About these data: all values are estimated by a machine-learned model of the named method and are neither calculated nor measured. Some random noise has been added.

The interface segregation energy (referenced to the dopant inside the semiconductor, negative if the best interface site attracts it) for one Li atom in an interstitial position at the interface of Ru (hcp) on Ge(001) (remark: an idealized interface), according to ML-estimated r²SCAN, is about -0.52 eV.
The value we adopt for the ML-estimated HSE interstitial-to-cluster binding energy of an interstitial vanadium atom bound to a vacancy whose nearest neighbours include two Zn in diamond cubic Si (Fd-3m) (remark: all defects neutral) is 2.2 eV.
The ML-estimated r2SCAN+rVV10 film-substrate work of separation (including relaxation, with the impurity remaining on the surface where it is more stable) for the Os(0001)/CaF2(111) stack with 6.7e14 B atoms per square centimetre between the layers (remark: this method failed a lab check: a work of adhesion's change between two substrates) is 0.9 J/m^2.
The value we adopt for the ML-estimated r²SCAN segregation energy of one vanadium atom in an interstitial position at the Pt/Ge(001) interface (remark: an idealized interface) is -2.13 eV.
Checked the ML-estimated HSE pair binding energy (positive means attraction) for neutral pair from neutral constituents for a pair made of a N dopant on a Se site and the F interstitial in cubic ZnSe and got 0.91 eV.
For the work of separation of Nb(110) deposited over 2.9 atoms of F per square nanometre on tetragonal zirconia-structured ZrO2(101) (remark: this method failed a lab check: a work of adhesion's change between two substrates), ML-estimated r2SCAN+rVV10 yields 1.42 J/m^2.
